Surrogate-model predictions for possibly hypothetical materials (not calculations)

[ML-r2SCAN] Li2 O2 Sr1 (Pnma): predicted derivative of the smallest direct gap with respect to ln V = -4.86 eV
[ML-r2SCAN+rVV10] C11H15BINO4 (P21): predicted derivative of the smallest direct gap with respect to ln V = 0.81 eV
[ML-r2SCAN] O4 Sb1 Yb1 (I41/amd): predicted derivative of the smallest direct gap with respect to ln V = -1.53 eV
[ML-r2SCAN] Al1 In1 S5 Sr2 (Cmc21): predicted derivative of the smallest direct gap with respect to ln V = -0.34 eV